# Machine-learning estimates (not first-principles results)

P63/mmc BN(0001) on C2/m Ga4GeO8(001) / ML-r2SCAN+rVV10 with HSE06 band edges / conduction band discontinuity ΔE_c (positive if higher in BN): 4.00 eV
rhombohedral MgAl2Se4(0001) on cubic ZnAl2O4(110) / ML-r2SCAN+rVV10 with HSE06 band edges / conduction band discontinuity ΔE_c (positive if higher in MgAl2Se4): -1.34 eV
cubic Ar(100) on perovskite YScO3(001) / ML-r2SCAN+rVV10 with HSE06 band edges / conduction band discontinuity ΔE_c (positive if higher in Ar): -0.85 eV
tetragonal CdSiAs2(110) on cubic InP(110) / ML-r2SCAN+rVV10 with HSE06 band edges / conduction band discontinuity ΔE_c (positive if higher in CdSiAs2): 0.38 eV
F-43m GaAs(100) on Pnma YF3(010) / ML-r2SCAN+rVV10 with HSE06 band edges / conduction band discontinuity ΔE_c (positive if higher in GaAs): -2.54 eV
c-BN(110) on tetragonal LaOF(001) / ML-r2SCAN+rVV10 with HSE06 band edges / conduction band discontinuity ΔE_c (positive if higher in BN): 0.22 eV
cubic BaZrO3(110) on β-K2SO4(001) / ML-r2SCAN+rVV10 with HSE06 band edges / conduction band discontinuity ΔE_c (positive if higher in BaZrO3): -1.54 eV
Fd-3m La2Zr2O7(110) on Fddd SrN6(011) / ML-r2SCAN+rVV10 with HSE06 band edges / conduction band discontinuity ΔE_c (positive if higher in La2Zr2O7): 0.50 eV
Fm-3m TbN(100) on R-3m La2GeI2(0001) / ML-r2SCAN+rVV10 with HSE06 band edges (remark: 4f levels left out) / conduction band discontinuity ΔE_c (positive if higher in TbN): 0.54 eV
orthorhombic SrHfO3(001) on hexagonal LaSeF(0001) / ML-r2SCAN+rVV10 with HSE06 band edges / conduction band discontinuity ΔE_c (positive if higher in SrHfO3): 1.51 eV
cubic NaF(100) on InN(0001) (P63/mmc) / ML-r2SCAN+rVV10 with HSE06 band edges / conduction band discontinuity ΔE_c (positive if higher in NaF): 4.19 eV
F-43m InP(111)B on Fddd Ag2SO4(011) / ML-r2SCAN+rVV10 with HSE06 band edges / conduction band discontinuity ΔE_c (positive if higher in InP): -0.32 eV
tetragonal KrF2(112) on trigonal SiO2(10-10) / ML-r2SCAN+rVV10 with HSE06 band edges / conduction band discontinuity ΔE_c (positive if higher in KrF2): -2.91 eV
rhombohedral CuAlO2(01-12) on cubic GaAs(100) / ML-r2SCAN+rVV10 with HSE06 band edges / conduction band discontinuity ΔE_c (positive if higher in CuAlO2): 0.54 eV
Cc Ga2Se3(010) on F-43m ScPtSb(110) / ML-r2SCAN+rVV10 with HSE06 band edges / conduction band discontinuity ΔE_c (positive if higher in Ga2Se3): -0.23 eV
cubic Ca3BiN(110) on hexagonal MoTe2(0001) / ML-r2SCAN+rVV10 with HSE06 band edges / conduction band discontinuity ΔE_c (positive if higher in Ca3BiN): 0.77 eV